Machine-learning estimates, not calculations

Rh(100) [Fm-3m]/TiB2(10-12) [P6/mmm] interface by ML-predicted r²SCAN+rVV10 → work of separation 5.59 J/m²
WC(10-11) [P-6m2]/ZnO(10-10) [P63mc] interface by ML-predicted r²SCAN+rVV10 (remark: this method failed a lab check: work of separation) → work of separation 2.47 J/m²
SrMg(111) [Pm-3m]/Pt2B(0001) [P63/mmc] interface by ML-predicted r²SCAN+rVV10 → work of separation 3.2 J/m²
Cr(100) [Im-3m]/YNiSb(110) [F-43m] interface by ML-predicted r²SCAN+rVV10 (remark: this method failed a lab check: work of separation) → work of separation 2.18 J/m²
IrGe4(0001) [P3121]/Zr(10-10) [P63/mmc] interface by ML-predicted r²SCAN+rVV10 → work of separation 4 J/m²
PtAl(110) [P213]/CuAl(001) [C2/m] interface by ML-predicted r²SCAN+rVV10 → work of separation 3.26 J/m²
Ir(001) on B-ended ReB2(0001) (rhenium diboride structure) by ML-predicted r²SCAN+rVV10 (remark: this method has passed no lab check, and failed one on pairs that react) → work of separation 4.45 J/m²
R-3m PtCoO2(01-12) on P42/mnm RuO2(101) by ML-predicted r²SCAN+rVV10 → work of separation 1.66 J/m²